According to ML-DFT (r2SCAN), Mg2NiRh (space group Fm-3m, cubic) has a bulk modulus of 114 GPa.
At the ML-DFT (r2SCAN) level, Mn3Co2Se5 (space group P2_13, cubic) shows a bulk modulus of 35 GPa.
At the ML-DFT (r2SCAN) level, ScPd3Al (space group P4mm, tetragonal) shows a bulk modulus of 141 GPa.
At the ML-DFT (r2SCAN) level, TiMnAg2 (space group P4/mmm) shows a bulk modulus of 102 GPa.
According to ML-DFT (r2SCAN), Cs3Nd(PO4)2 (space group P-3m1, trigonal) has a bulk modulus of 46 GPa.
According to ML-DFT (r2SCAN), Zn4Cu9Pd4Pt3Au6 (space group P6_3mc, hexagonal) has a bulk modulus of 167 GPa.
According to ML-DFT (r2SCAN), RhNi4W (space group Pna21) has a bulk modulus of 261 GPa.
According to ML-DFT (r2SCAN), LaRh2Ga3 (space group P6/mmm, hexagonal) has a bulk modulus of 126 GPa.
According to ML-r2SCAN+U, TlMnF3 (thallium manganese fluoride) (space group Pnma, orthorhombic) has a bulk modulus of 66 GPa.
At the ML-DFT (r2SCAN) level, CaNi4Ge2 (space group P4_2/mnm, tetragonal) shows a bulk modulus of 139 GPa.
According to ML-DFT (r2SCAN), NaSCN (sodium thiocyanate) (space group Pnma, orthorhombic) has a bulk modulus of 20 GPa.
According to ML-DFT (r2SCAN), GaTi2Co2Ir2Al (space group P-4m2, tetragonal) has a bulk modulus of 211 GPa.
At the ML-r2SCAN+rVV10 level, HgBiAs (space group Cmcm, orthorhombic) shows a bulk modulus of 43 GPa.
According to ML-DFT (r2SCAN), Zr5S (space group P4_122, tetragonal) has a bulk modulus of 107 GPa.
According to ML-r2SCAN+rVV10, LaRh (space group R-3m) has a bulk modulus of 69 GPa.
At the ML-DFT (r2SCAN) level, Sc6AuGa5 (space group Cmmm, orthorhombic) shows a bulk modulus of 90 GPa.
At the ML-DFT (r2SCAN) level, Sc4RhSn3 (space group Pmm2, orthorhombic) shows a bulk modulus of 83 GPa.
According to ML-r2SCAN+rVV10, Nb2As2S7 (space group Imm2, orthorhombic) has a bulk modulus of 21 GPa.
According to ML-DFT (r2SCAN), NaCa(SO4)F (space group C2/c, monoclinic) has a bulk modulus of 58 GPa.
According to ML-DFT (r2SCAN), La3Cu2Al7 (space group R-3m) has a bulk modulus of 81 GPa.
At the ML-r2SCAN+rVV10 level, Ac3NbO (space group C2/m, monoclinic) shows a bulk modulus of 42 GPa.
At the ML-DFT (r2SCAN) level, TiSc2Ni (space group P4/mmm) shows a bulk modulus of 87 GPa.
According to ML-DFT (r2SCAN), Zn3RhSe6 (space group R3) has a bulk modulus of 65 GPa.
According to ML-DFT (r2SCAN), SrNiAlSi2 (space group I-4m2, tetragonal) has a bulk modulus of 92 GPa.